These calculated values have been blurred a little, so none is exact

| Crystal | Symmetry | System | Method | Remark | Result |
|---|---|---|---|---|---|
| HfO2 | Pca21 | F on O's site next to N on O's site | approximate HSE06 | - | association energy (positive means attraction) for F_O[+1] + N_O[0] ⇌ (F_O–N_O)[+1] -0.2 eV |
| HfSiO4 | I41/amd | N on O's site next to interstitial H | approximate HSE06 | - | association energy (positive means attraction) for N_O[-1] + H_i[+1] ⇌ (N_O–H_i)[0] 2.16 eV |
| corundum (aluminum oxide) | - | complex of a germanium-on-aluminum substitution and an oxygen monovacancy | approximate HSE06 | Ge_Al–v_O can rearrange into a lower defect | association energy (positive means attraction) for Ge_Al[-1] + V_O[0] ⇌ (Ge_Al–V_O)[-1] 1.58 eV |
| beta-Si3N4 | P63/m | C on Si's site next to interstitial O | approximate HSE06 | C_Si–O_i(-4) can rearrange into a lower defect; some electrons of C_Si–O_i(-4) may be the host's own; C_Si–O_i(-4) may not be converged; C_Si–O_i can rearrange into a lower defect; the host may rearrange around O_i(-2) | association energy (positive means attraction) for C_Si[-2] + O_i[-2] ⇌ (C_Si–O_i)[-4] -1.27 eV |
| MgO (magnesia) | - | complex of a boron-on-magnesium substitution and a boron-on-magnesium substitution | approximate HSE06 | - | association energy (positive means attraction) for B_Mg[0] + B_Mg[0] ⇌ (B_Mg–B_Mg)[0] 4.45 eV |
| wurtzite GaN | P63mc | Mg on Ga's site next to Zn on Ga's site | approximate HSE06 | - | association energy (positive means attraction) for Mg_Ga[-1] + Zn_Ga[-1] ⇌ (Mg_Ga–Zn_Ga)[-2] -0.54 eV |
| Si2N2O | Cmc21 | B on Si's site next to F on O's site | approximate HSE06 | - | association energy (positive means attraction) for Fermi level at the valence band maximum 1.55 eV |
| 4H-silicon carbide | - | complex of an oxygen-on-carbon substitution and a phosphorus-on-silicon substitution | approximate HSE06 | - | association energy (positive means attraction) for O_C[0] + P_Si[+1] ⇌ (O_C–P_Si)[+1] 1.92 eV |
| diamond (carbon) | - | complex of a nitrogen substitutional and a nitrogen substitutional | approximate HSE06 | - | association energy (positive means attraction) for N_C[0] + N_C[0] ⇌ (N_C–N_C)[0] 3.35 eV |
| alpha-quartz silicon dioxide | P3_221 | complex of an arsenic-on-silicon substitution and a silicon monovacancy | approximate HSE06 | As_Si–v_Si(-5) can rearrange into a lower defect; the host may rearrange around As_Si–v_Si(-5); As_Si–v_Si(-5) may not be converged; v_Si(-4) may not be converged | association energy (positive means attraction) for As_Si[-1] + V_Si[-4] ⇌ (As_Si–V_Si)[-5] -0.84 eV |
| HfZrO4 | Pc | Mg on Hf's site next to Ti on Hf's site, an ordered alloy | approximate HSE06 | the host may rearrange around Mg_Hf–Ti_Hf(+2); the host may rearrange around Mg_Hf(+1); a lower state of Mg_Hf(+1) may be missing | association energy (positive means attraction) for Mg_Hf[+1] + Ti_Hf[+1] ⇌ (Mg_Hf–Ti_Hf)[+2] 0.14 eV |
| bixbyite indium(III) oxide | Ia-3 | complex of a nitrogen-on-oxygen substitution and an interstitial fluorine atom | approximate HSE06 | N_O–F_i can rearrange into a lower defect; F_i can rearrange into a lower defect | association energy (positive means attraction) for N_O[-1] + F_i[-1] ⇌ (N_O–F_i)[-2] -0.46 eV |
| Ge (germanium) | - | complex of a boron substitutional and an interstitial fluorine atom | approximate HSE06 | - | association energy (positive means attraction) for B_Ge[-1] + F_i[+1] ⇌ (B_Ge–F_i)[0] 0.86 eV |
| wurtzite AlN | P63mc | C on N's site next to Sc on Al's site | approximate HSE06 | - | association energy (positive means attraction) for C_N[0] + Sc_Al[0] ⇌ (C_N–Sc_Al)[0] 0.15 eV |
| alpha-SnO | P4/nmm | vacancy of O next to interstitial H | approximate HSE06 | the atom fills the vacancy | association energy (positive means attraction) for V_O[0] + H_i[+1] ⇌ (V_O–H_i)[+1] 1.39 eV |
| cuprite (copper(I) oxide) | - | complex of a magnesium-on-copper substitution and a zinc-on-copper substitution | approximate HSE06 | - | association energy (positive means attraction) for Mg_Cu[+1] + Zn_Cu[+1] ⇌ (Mg_Cu–Zn_Cu)[+2] 0.44 eV |